{"compound": "Y₂CuS₄", "space_group": "P2₁/c", "method": "ML-r2SCAN", "vibrational free energy (1000 K) [meV/atom]": -367}
{"compound": "BeInAlSe₄", "space_group": "I4̄", "method": "ML-HSE06", "reflectance below the gap": 0.175}
{"compound": "YCrGePtO₇", "space_group": "C2", "method": "ML-r2SCAN", "strongest infrared line [cm-1]": 525}
{"compound": "Sc₁₆Pd₂₁Pt₃", "space_group": "C2/m", "method": "ML-r2SCAN", "hydrostatic bulk modulus [GPa]": 135}
{"compound": "ThRh₃(100)/LaRh₂(100)", "method": "ML-r2SCAN+rVV10", "contact potential [eV]": 1.09}
{"compound": "Ba2LaAg3O6", "space_group": "P4/mmm", "method": "ML-r2SCAN", "net moment [μB/atom]": 0.000}
{"compound": "BaPdGa₃", "space_group": "Cmcm", "method": "ML-r2SCAN", "elastic constant (C11) [GPa]": 107}
{"compound": "Y6Pt2Te3Se", "space_group": "C2/m", "method": "ML-r2SCAN+rVV10", "vibrational free energy (200 K) [meV/atom]": -10.1}
{"compound": "WMoSe₄", "space_group": "Cmm2", "system": "vacancy on the Se sublattice", "method": "ML-DD-RSH-CAM", "remark": "further charges may be stable", "transition level below conduction band (0/-1) [eV]": 0.57}
{"compound": "Zn0.3125Cd0.6875Te/MgTe on CdTe(001)", "method": "ML-HSE06 + SOC", "estimated first layer's gap [eV]": 1.29}
{"compound": "La₂O₃(0001) with a TiN(001) overlayer", "method": "ML-r2SCAN+rVV10", "spacing [Å]": 2.12}
{"compound": "Zr₈Co₃Ni₃PdRh", "space_group": "P4mm", "method": "ML-r2SCAN", "mean sound speed [km/s]": 2.76}
{"compound": "Ba7Sr2Si3Sn14Au15", "space_group": "P2/m", "method": "ML-r2SCAN", "plasmonic quality −ε1/ε2 at 633 nm": 0.19}
{"compound": "Pd3Pb3Bi4", "space_group": "P4/m", "method": "ML-r2SCAN", "absorption of a small sphere in water (700 to 1350 nm) [μm²/μm³]": 3.43}
{"compound": "C8H20KClN4O2", "space_group": "C2/c", "method": "ML-r2SCAN+rVV10", "distance to the next conduction band [eV]": 0.07}
{"compound": "CsGa₅Te₈", "space_group": "Immm", "method": "ML-r2SCAN+rVV10 shifted to the HSE06 gap", "direct absorption at 589 nm [per μm]": 6.2}
{"compound": "Li₁₀Ba₅Ge₄SiO₂₀", "space_group": "I4̄", "method": "ML-r2SCAN", "estimated gap slope with log volume [eV]": -4.34}
{"compound": "PrCu₃Ir₄O₁₂", "space_group": "Im3̄", "method": "ML-r2SCAN+U", "remark": "4f moments left out", "magnetisation [T]": 0.098}
{"compound": "YPt₂ZnGa", "space_group": "P1", "method": "ML-r2SCAN", "states at Fermi level with spin-orbit coupling [per eV per atom]": 0.444}
{"compound": "Pd₂NiGa", "space_group": "Fm3̄m", "system": "(110) facet", "method": "ML-r2SCAN", "tensile surface stress averaged over directions [N/m]": 2.58}
{"compound": "CaAgScSe₃", "space_group": "P2₁/m", "method": "ML-HSE06", "birefringence": 0.176}
{"compound": "AgBiS₂", "space_group": "I4̄2d", "system": "neutral vacancy on the S sublattice, sulfur-rich environment", "method": "ML-r2SCAN+rVV10", "unrelaxed formation energy [eV]": 2.10}
{"compound": "AlSn₃", "space_group": "I4/mmm", "method": "ML-r2SCAN", "reflectance (633 nm) [%]": 85.0}
{"compound": "BaTi5N6", "space_group": "P4/nmm", "method": "ML-r2SCAN", "lowest plasma frequency [eV]": 1.85}